Q: What does ML-RPBE give for GaPtMg2 (0001) (P63/mmc)?
A: The adsorption energy of O by RPBE is -0.44 eV.

Q: What does ML-r2SCAN give for CrInRh (111) (F-43m)?
A: The adsorption energy of O by r2SCAN is -0.82 eV.

Task: estimate the ML-RPBE result for HgSbP (30-1) (C2).
Answer: adsorption energy of CO by RPBE -0.12 eV

Task: estimate the ML-r2SCAN result for the (0001) surface of Bi5NiCu10Te7 (P3m1).
Answer: adsorption energy of OH by r2SCAN 0.50 eV

Q: What does ML-RPBE give for Zn3Pt4Ti (103) (I4/mmm)?
A: The adsorption energy of H by RPBE is -0.28 eV.

Q: What does an ML model of the study of adsorption in HSE06+D4 (starting from r2SCAN's structures) give for Ru5Ti4Hf (010) (Immm)?
A: The adsorption energy of OH by HSE06+D4 is -2.09 eV.

Q: What does ML-r2SCAN give for NbGe3 (010) (Cmcm)?
A: The adsorption energy of O by r2SCAN is 0.13 eV.

Task: estimate the ML model of the study of adsorption in HSE06+D4 (starting from r2SCAN+rVV10's structures) result for SnZnAg2Te2Se2 (100) (C2).
Answer: adsorption energy of O by HSE06+D4 1.74 eV

Q: What does ML-RPBE give for the (112) surface of Pt4AlSi (P4/mmm)?
A: The adsorption energy of O by RPBE is 0.37 eV.

Task: estimate the ML-RPBE result for CuCaSr (100) (P21/m).
Answer: adsorption energy of H by RPBE -0.48 eV

Q: What does ML-RPBE give for Ir6Sr5O18 (100) (Im-3)?
A: The adsorption energy of C by RPBE is 2.91 eV.

Task: estimate the ML-r2SCAN result for Ir6Ru5Si (001) (Immm).
Answer: adsorption energy of O by r2SCAN -0.06 eV

Q: What does ML-r2SCAN give for W2Ta4C5 (001) (P4/nmm)?
A: The adsorption energy of H by r2SCAN is -0.09 eV.

Task: estimate the ML-RPBE result for Pt6MnU (201) (P4/mmm).
Answer: adsorption energy of H by RPBE -0.36 eV

Q: What does ML-RPBE give for Pd3HfSi2 (010) (C2/m)?
A: The adsorption energy of H by RPBE is -0.45 eV.

Task: estimate the ML-RPBE result for Cs5Se (201) (C2/m).
Answer: adsorption energy of N by RPBE 1.34 eV

Q: What does an ML model of the study of adsorption in HSE06+D4 (starting from r2SCAN's structures) give for ZnAu2Ca8 (001) (Cm)?
A: The adsorption energy of H2O by HSE06+D4 is -0.90 eV.

Q: What does ML-r2SCAN give for GaNi4Ge3 (11-21) (P-62m)?
A: The adsorption energy of NH3 by r2SCAN is -0.99 eV.

Task: estimate the ML-RPBE result for NiZr2W (001) (P4/mmm).
Answer: adsorption energy of S by RPBE -3.32 eV

Task: estimate the ML-RPBE result for Zn6Ba7Ge3F22 (0001) (R-3m).
Answer: adsorption energy of N by RPBE 1.69 eV

Task: estimate the ML model of the study of adsorption in HSE06+D4 (starting from r2SCAN's structures) result for LuRb2KAs2O8 (10-10) (P-3m1).
Answer: adsorption energy of H by HSE06+D4 0.47 eV

Task: estimate the ML-r2SCAN result for the (10-10) surface of Mg (P63/mmc).
Answer: adsorption energy of H by r2SCAN -0.17 eV

Task: estimate the ML model of the study of adsorption in HSE06+D4 (starting from r2SCAN's structures) result for Ga4RbGe (120) (Pmn21).
Answer: adsorption energy of S by HSE06+D4 -1.35 eV

Q: What does an ML model of the study of adsorption in HSE06 (starting from r2SCAN+rVV10's structures) give for the (110) surface of Zr2Ni (I4/mmm)?
A: The adsorption energy of S by HSE06 is -3.73 eV.

Q: What does ML-r2SCAN give for Pt4Al (121) (I4/m)?
A: The adsorption energy of CO by r2SCAN is -2.02 eV.

Q: What does ML-RPBE give for NiYLa (010) (Cmcm)?
A: The adsorption energy of O by RPBE is -2.71 eV.

Task: estimate the ML-RPBE result for GaAuZr (20-21) (P63/mmc).
Answer: adsorption energy of H by RPBE -0.41 eV

Q: What does ML-r2SCAN give for NpGe2 (0001) (P6222)?
A: The adsorption energy of H2O by r2SCAN is -0.73 eV.

Q: What does ML-RPBE give for Pd4ScSi2 (211) (P42/mnm)?
A: The adsorption energy of N by RPBE is -0.33 eV.

Task: estimate the ML-RPBE result for GaAlMg4 (111) (F-43m).
Answer: adsorption energy of Cl by RPBE -1.77 eV

Q: What does an ML model of the study of adsorption in HSE06 (starting from r2SCAN's structures) give for GaMg7Y6P8F8 (112) (Pmmm)?
A: The adsorption energy of H by HSE06 is -0.57 eV.

Q: What does an ML model of the study of adsorption in HSE06 (starting from r2SCAN's structures) give for ZnBa2N2 (100) (Ibam)?
A: The adsorption energy of CO by HSE06 is -1.46 eV.